Estimated by a model fitted to DFT

## rhombohedral TlErS2(0001)/cubic Ge(110) interface
ML-estimated r2SCAN+rVV10 results
work of separation per unit area: 0.36 J m-2

## TaN(10-10) [P-6m2]/hexagonal Hf2S(10-12) interface
ML-estimated r2SCAN+rVV10 results
work of separation per unit area: 3.37 J m-2

## orthorhombic IrSi(010)/tetragonal CoSn2(101) interface
ML-estimated r2SCAN+rVV10 results
work of separation per unit area: 2.5 J m-2

## Pnma Ni2Si(100) on Fd-3m Bi2Ir2O7(100)
ML-estimated r2SCAN+rVV10 results
work of separation per unit area: 2.25 J m-2

## bcc Li(110)/tetragonal Mn3Ga(001) interface
ML-estimated r2SCAN+rVV10 results
work of separation per unit area: 1.95 J m-2

## P63/mmc Cr2AlC(0001) on P63mc ZnS(10-10)
ML-estimated r2SCAN+rVV10 results
remark: this method failed a lab check: work of separation
work of separation per unit area: 2.02 J m-2

## F-43m LiZnP(110) on Cmc21 BaMgF4(010)
ML-estimated r2SCAN+rVV10 results
work of separation per unit area: 0.89 J m-2

## cubic CaO(100)/tetragonal LaOF(001) interface
ML-estimated r2SCAN+rVV10 results
work of separation per unit area: 0.63 J m-2

## Pnnm CrB4(100) on Fd-3m ZnAl2O4(100)
ML-estimated r2SCAN+rVV10 results
remark: this method failed a lab check: work of separation
work of separation per unit area: 3.66 J m-2

## NaCl-type ThGe(100)/hexagonal Pd2Ge(10-10) interface
ML-estimated r2SCAN+rVV10 results
work of separation per unit area: 2.52 J m-2

## cubic NbC(100)/cubic BeSe(100) interface
ML-estimated r2SCAN+rVV10 results
remark: this method failed a lab check: work of separation
work of separation per unit area: 1.19 J m-2

## Pm-3m LaZn(100) on R-3m CuAlO2(01-12)
ML-estimated r2SCAN+rVV10 results
remark: this method failed a lab check: work of separation
work of separation per unit area: 1.32 J m-2

## orthorhombic PtGe(101)/orthorhombic Ag5SbS4(010) interface
ML-estimated r2SCAN+rVV10 results
remark: this method failed a lab check: work of separation
work of separation per unit area: 1.34 J m-2

## NiAs-type RhTe(10-10)/α-Pt2Si(100) interface
ML-estimated r2SCAN+rVV10 results
work of separation per unit area: 1.8 J m-2

## fcc Co(110)/orthorhombic Sr2Si(100) interface
ML-estimated r2SCAN+rVV10 results
remark: this method failed a lab check: work of separation
work of separation per unit area: 2.18 J m-2

## fcc Ac(111)/orthorhombic PtSi(100) interface
ML-estimated r2SCAN+rVV10 results
work of separation per unit area: 3.15 J m-2

## 1T-PtTe2(0001)/rhombohedral NaHF2(01-12) interface
ML-estimated r2SCAN+rVV10 results
remark: this method failed a lab check: work of separation
work of separation per unit area: 0.18 J m-2

## orthorhombic IrSi(010)/rhombohedral HgIn(10-14) interface
ML-estimated r2SCAN+rVV10 results
work of separation per unit area: 2.07 J m-2

## orthorhombic Pd2B(010)/tetragonal Sr4As2O(001) interface
ML-estimated r2SCAN+rVV10 results
remark: this method failed a lab check: work of separation
work of separation per unit area: 1.96 J m-2

## monoclinic MoO2(10-1)/hexagonal Ti3Se4(10-10) interface
ML-estimated r2SCAN+rVV10 results
work of separation per unit area: 1.83 J m-2

## CsCl-type TbZn(110)/orthorhombic NiGe(101) interface
ML-estimated r2SCAN+rVV10 results
work of separation per unit area: 2.9 J m-2

## rhombohedral YOF(0001)/rhombohedral IrF3(0001) interface
ML-estimated r2SCAN+rVV10 results
work of separation per unit area: 0.4 J m-2

## tetragonal Mo5Si3(100)/tetragonal FeNi(001) interface
ML-estimated r2SCAN+rVV10 results
work of separation per unit area: 5.01 J m-2

## Au(001) on ZrO2(110) (polar orthorhombic hafnia structure)
ML-estimated r2SCAN+rVV10 results
remark: this method failed a lab check: a work of adhesion's change between two substrates
interface separation energy: 1.04 J m-2